PbTiO3/SrHf0.25Sn0.75O3 heterojunction, coherently strained to (001)-oriented AgNbO3 by an ML model of a dielectric-dependent hybrid+SOC (remark: this method failed a lab check) -> CBO (SrHf0.25Sn0.75O3 − PbTiO3) 1.49 eV
a-Zn0.4In0.32Al0.15Sn0.13O1.365 by ML-r2SCAN+rVV10 (remark: a learned potential made the glass) -> mass density 5.89 g/cc
a-HfO2 with a CaPt overlayer, interfacial oxygen 7 nm⁻² by ML-r2SCAN meta-GGA (remark: a learned potential made the glass; this method failed a lab check) -> effective work function 4.09 eV
Al3Sc(111) on Si-ended Mo5Si3(110) (W5Si3 structure) by ML-r2SCAN+rVV10 (remark: this method failed a lab check) -> ideal work of separation (W_sep) 2.67 J m⁻²
ThCu6O8 (space group Fm-3m, no. 225), for T = 300 K by ML-r2SCAN meta-GGA -> isotopically pure lattice thermal conductivity 9.4 W/mK
NbLuO4(110) surface (space group P2/c, no. 13), from the bulk band edges by ML-HSE06 hybrid DFT -> E_vac − E_VBM 7.56 eV
Mg2InAsN4 (space group Pmn21), In on Mg's site by ML-r2SCAN with HSE06 band edges (remark: further charges may be stable) -> (1+/0) defect level above the top of the valence band 2.84 eV
ordered SnTe0.2Se0.8 (space group C2/m, no. 12) by ML-r2SCAN+rVV10 -> shear elastic modulus 31.8 GPa